Estimated by a model fitted to DFT

formula  theory  interface separation energy [J m⁻²]
Mo2B(211)/Ho(0001) stack  surrogate r²SCAN+rVV10  3.66
P63/mmc BaNiO3(11-20) on I-42m Ag2BaGeS4(001)  surrogate r²SCAN+rVV10  0.65